Estimated by a model fitted to DFT

When the Pt (111)/Ba₂MgWO₆ (111) interface is calculated with ML-r²SCAN+rVV10 (remark: this method failed a lab check: work of separation), the work of separation (WoS) is 1.32 J/m².

We ran ML-r²SCAN+rVV10 on the WB (112)/ZrGe (010) interface and found that its work of separation (WoS) is 3.16 J/m².

When Cu₃Au (111)/Al-terminated LiAlO₂ (101) is calculated with ML-r²SCAN+rVV10 (remark: this method failed a lab check: a work of adhesion's change between two substrates), the interfacial cleavage energy is 1.15 J/m².

When Fm-3m CaSe(100) on Pmn21 Cu2HgSiSe4(010) is calculated with ML-r²SCAN+rVV10, the work of separation (WoS) is 0.38 J/m².